Learned estimates of DFT results for materials that may not exist:

VSi2/AlGaN2(10-10) Schottky junction / ML-r2SCAN / interfacial energy 2.07 J m⁻²
ZrCuAg2 [Pmm2] / ML-r2SCAN / plasma frequency ωp 4.50 eV
CrSi on GaAs(001) / ML-r2SCAN / interfacial energy 1.85 J m⁻²
MnBr2 [R-3m] / ML-r2SCAN+U+rVV10 and HSE06 / static εr 6.9
K2LiInAs2 [Ibam], 300 K / ML-r2SCAN+rVV10 / phonon thermal conductivity of the isotopically pure crystal 2.25 W m⁻¹ K⁻¹
β-Al1.5In0.5O3/β-Al0.75In0.25GaO3 on β-Al0.5In0.25Ga1.25O3(−201) / an ML model of a dielectric-dependent hybrid+SOC (remark: this method failed a lab check) / hole barrier from the first layer into the second layer -0.12 eV
CsFeTe2 [I4/mcm] / ML-r2SCAN / effective mass of holes 0.90 m_0
Ir7WC8N8 [C2/m] / ML-r2SCAN / heat of formation 0.17 eV per atom